Estimates for ideal, clean interfaces

cubic YPd3(100)/cubic FeRh(110) interface / ML-r2SCAN+rVV10 / work of interfacial separation: 3.55 J m⁻²
cubic ErAs(100)/monoclinic ZrTe3(001) interface / ML-r2SCAN+rVV10 / work of interfacial separation: 0.63 J m⁻²
tetragonal HfO2(101)/orthorhombic KAuO2(011) interface / ML-r2SCAN+rVV10 / work of interfacial separation: 1.08 J m⁻²
tetragonal In(101)/cubic PtP2(100) interface / ML-r2SCAN+rVV10 (remark: this method failed a lab check: work of separation) / work of interfacial separation: 1.57 J m⁻²
monoclinic HfSe3(001)/orthorhombic SrCaSn(100) interface / ML-r2SCAN+rVV10 / work of interfacial separation: 1.12 J m⁻²
orthorhombic ZrSi(010)/cubic ScSe(100) interface / ML-r2SCAN+rVV10 / work of interfacial separation: 1.81 J m⁻²
I-42d CuInSe2(103) on Pnnm OsAs2(010) / ML-r2SCAN+rVV10 / work of interfacial separation: 1.07 J m⁻²
orthorhombic Pd7Se4(010)/hexagonal NbAu2(10-10) interface / ML-r2SCAN+rVV10 / work of interfacial separation: 4.07 J m⁻²
monoclinic Nb2Se(001)/trigonal Co2AlSi2(11-20) interface / ML-r2SCAN+rVV10 / work of interfacial separation: 1.66 J m⁻²
P-3m1 Ba3MgNb2O9(0001) on F-43m SiGe(110) / ML-r2SCAN+rVV10 / work of interfacial separation: 1.12 J m⁻²
cubic HoHg(100)/tetragonal Cu2HgGeS4(110) interface / ML-r2SCAN+rVV10 (remark: this method failed a lab check: work of separation) / work of interfacial separation: 3.35 J m⁻²
Pa-3 PtAs2(100) on R-3m CuRhO2(01-12) / ML-r2SCAN+rVV10 / work of interfacial separation: 1.92 J m⁻²
cubic Rb2S(111)/monoclinic HfSe3(001) interface / ML-r2SCAN+rVV10 / work of interfacial separation: 0.26 J m⁻²
cubic ThN(100)/tetragonal Ni2B(211) interface / ML-r2SCAN+rVV10 / work of interfacial separation: 3.17 J m⁻²
cubic Cu(100)/orthorhombic IrGe(001) interface / ML-r2SCAN+rVV10 / work of interfacial separation: 2.78 J m⁻²
cubic Na3OCl(100)/tetragonal CuPN2(101) interface / ML-r2SCAN+rVV10 / work of interfacial separation: 1.85 J m⁻²
cubic ZrRu(100)/hexagonal Co(0001) interface / ML-r2SCAN+rVV10 / work of interfacial separation: 4.33 J m⁻²
cubic LuMg(110)/cubic PrHg(111) interface / ML-r2SCAN+rVV10 / work of interfacial separation: 1.86 J m⁻²
Fd-3m LiGa(111) on P-3m1 CaO2H2(0001) / ML-r2SCAN+rVV10 (remark: this method failed a lab check: work of separation) / work of interfacial separation: 0.65 J m⁻²
cubic ScB12(100)/4H SiC(11-20) interface / ML-r2SCAN+rVV10 (remark: this method failed a lab check: work of separation) / work of interfacial separation: 3.74 J m⁻²
cubic PrCd(110)/tetragonal BaSrTi2O6(100) [perovskite (110)] interface / ML-r2SCAN+rVV10 (remark: this method failed a lab check: work of separation) / work of interfacial separation: 1.96 J m⁻²
SnSe(010) [Cmcm]/trigonal CaMg2As2(10-11) interface / ML-r2SCAN+rVV10 / work of interfacial separation: 0.56 J m⁻²
cubic Nb(100)/orthorhombic Ca2SnO4(010) interface / ML-r2SCAN+rVV10 (remark: this method failed a lab check: work of separation) / work of interfacial separation: 3.51 J m⁻²
cubic LaMg3(110)/tetragonal HgCdTe2(100) [zincblende (110)] interface / ML-r2SCAN+rVV10 (remark: this method failed a lab check: work of separation) / work of interfacial separation: 1.58 J m⁻²
TiAl-terminated Ti3AlN(001) with a TiAl(101) overlayer / ML-r2SCAN+rVV10 (remark: this method has passed no lab check, and failed one on pairs that react) / work of separation (WoS): 3.1 J m⁻²
cubic Co2FeAl(110)/tetragonal SnO(001) interface / ML-r2SCAN+rVV10 (remark: this method failed a lab check: work of separation) / work of interfacial separation: 1.77 J m⁻²
cubic NbC(100)/cubic TiW(111) [bcc (111)] interface / ML-r2SCAN+rVV10 / work of interfacial separation: 3.78 J m⁻²
tetragonal CoSn2(110)/cubic Pd(100) interface / ML-r2SCAN+rVV10 / work of interfacial separation: 3.33 J m⁻²
TaSi2(10−11) with a La(001) overlayer / ML-r2SCAN+rVV10 (remark: this method has passed no lab check, and failed one on pairs that react) / work of separation (WoS): 2.65 J m⁻²
tetragonal TiAl(101)/orthorhombic BaAg2(011) interface / ML-r2SCAN+rVV10 / work of interfacial separation: 1.73 J m⁻²
monoclinic TaSe3(10-1)/hexagonal YSF(0001) interface / ML-r2SCAN+rVV10 (remark: this method failed a lab check: work of separation) / work of interfacial separation: 0.24 J m⁻²
Im-3m Na(110) on P4/mmm MnPd(110) / ML-r2SCAN+rVV10 / work of interfacial separation: 1.46 J m⁻²